Estimated by a model fitted to DFT

## FeAl6(001) (Cmcm)/VIr3(110) (Pm-3m) interface
estimated r2SCAN+rVV10 results
ideal work of separation (W_sep): 5.57 J/m^2

## GeTe(11-20) (R3m)/BaTiO3(210) (P4mm) interface
estimated r2SCAN+rVV10 results
ideal work of separation (W_sep): 0.86 J/m^2

## Li(100) (Im-3m)/Dy(10-11) (P63/mmc) interface
estimated r2SCAN+rVV10 results
ideal work of separation (W_sep): 1.3 J/m^2

## Co2FeSi(111) (Fm-3m)/YB2(10-10) (P6/mmm) interface
estimated r2SCAN+rVV10 results
ideal work of separation (W_sep): 6.45 J/m^2

## Immm Ti3B4(001) on Fd-3m LaMg2(110)
estimated r2SCAN+rVV10 results
ideal work of separation (W_sep): 2.19 J/m^2

## Zr3GeO8(001) (I-42m)/RbBr(100) (Fm-3m) interface
estimated r2SCAN+rVV10 results
ideal work of separation (W_sep): 0.39 J/m^2

## Pt(110) (Fm-3m)/BN(110) (F-43m) interface
estimated r2SCAN+rVV10 results
remark: this method failed a lab check: work of separation
ideal work of separation (W_sep): 1.98 J/m^2

## NiSi(011) (Pnma)/ErMg(100) (Pm-3m) interface
estimated r2SCAN+rVV10 results
ideal work of separation (W_sep): 3.56 J/m^2

## Ag(110) (Fm-3m)/TiAl3(001) (I4/mmm) interface
estimated r2SCAN+rVV10 results
ideal work of separation (W_sep): 2.35 J/m^2

## ThTe(111) (Pm-3m)/Co2FeSi(100) (Fm-3m) interface
estimated r2SCAN+rVV10 results
ideal work of separation (W_sep): 3.65 J/m^2

## Ni3S2(10-11) (R32)/Y3Ge5(001) (Fdd2) interface
estimated r2SCAN+rVV10 results
ideal work of separation (W_sep): 1.78 J/m^2

## V3S(110) (I-42m)/LuIr2(111) (Fd-3m) interface
estimated r2SCAN+rVV10 results
ideal work of separation (W_sep): 4.09 J/m^2

## Pm-3m YAg(100) on Pm-3m HoTl(100)
estimated r2SCAN+rVV10 results
ideal work of separation (W_sep): 2.8 J/m^2

## Co2MnAl(100) (Fm-3m)/ScS(100) (Fm-3m) interface
estimated r2SCAN+rVV10 results
ideal work of separation (W_sep): 2.2 J/m^2

## In(110) (I4/mmm)/YNiSb(110) (F-43m) interface
estimated r2SCAN+rVV10 results
remark: this method failed a lab check: work of separation
ideal work of separation (W_sep): 1.53 J/m^2

## TiSi(110) (FeB structure)/NiAl(110) interface
estimated r2SCAN+rVV10 results
remark: this method has passed no lab check, and failed one on pairs that react
separation work: 2.71 J/m^2

## GaN(100) (F-43m)/Cu3PSe4(010) (Pmn21) interface
estimated r2SCAN+rVV10 results
ideal work of separation (W_sep): 1.79 J/m^2

## MoO2(001) (P42/mnm)/BaTiF6(01-12) (R-3m) interface
estimated r2SCAN+rVV10 results
remark: this method failed a lab check: work of separation
ideal work of separation (W_sep): 0.9 J/m^2

## P(010) (Cmce)/SiO2(101) (I-42d) interface
estimated r2SCAN+rVV10 results
ideal work of separation (W_sep): 0.95 J/m^2

## CuAl2(101) (I4/mcm)/Rh(111) (Fm-3m) interface
estimated r2SCAN+rVV10 results
ideal work of separation (W_sep): 4.46 J/m^2

## TiSb2(112) (I4/mcm)/Tm(0001) (P63/mmc) interface
estimated r2SCAN+rVV10 results
ideal work of separation (W_sep): 2.64 J/m^2

## Ti3SiC2(0001) (P63/mmc)/PbBr2(001) (Pnma) interface
estimated r2SCAN+rVV10 results
remark: this method failed a lab check: work of separation
ideal work of separation (W_sep): 2.17 J/m^2

## ZrSi2(001) (C49 structure)/La(001) interface
estimated r2SCAN+rVV10 results
remark: this method has passed no lab check, and failed one on pairs that react
separation work: 2.44 J/m^2

## Hf2Si(001) (I4/mcm)/MgSb2O6(100) (P42/mnm) interface
estimated r2SCAN+rVV10 results
remark: this method failed a lab check: work of separation
ideal work of separation (W_sep): 5.04 J/m^2

## ZnSb2O6(100) (P42/mnm)/TeO2(101) (P41212) interface
estimated r2SCAN+rVV10 results
ideal work of separation (W_sep): 0.91 J/m^2

## In(110) (I4/mmm)/CaCN2(11-20) (R-3m) interface
estimated r2SCAN+rVV10 results
remark: this method failed a lab check: work of separation
ideal work of separation (W_sep): 0.52 J/m^2

## YSi2(103) (I41/amd)/Ir(110) (Fm-3m) interface
estimated r2SCAN+rVV10 results
ideal work of separation (W_sep): 4.58 J/m^2

## Nb3B2(110) (P4/mbm)/YF3(010) (Pnma) interface
estimated r2SCAN+rVV10 results
remark: this method failed a lab check: work of separation
ideal work of separation (W_sep): 1.06 J/m^2

## Sn-terminated SrSnO3(010) (orthorhombic perovskite structure)/Pb(111) interface
estimated r2SCAN+rVV10 results
remark: this method failed a lab check: a work of adhesion's change between two substrates
separation work: 0.94 J/m^2

## AuSn4(001) (Ccce)/Mo3Ga(100) (Pm-3n) interface
estimated r2SCAN+rVV10 results
ideal work of separation (W_sep): 2.96 J/m^2

## LiTl(100) (Pm-3m)/Co2Si(001) (Pnma) interface
estimated r2SCAN+rVV10 results
ideal work of separation (W_sep): 2.01 J/m^2

## Pd(100) (Fm-3m)/Co2Al9(001) (P21/c) interface
estimated r2SCAN+rVV10 results
ideal work of separation (W_sep): 4.88 J/m^2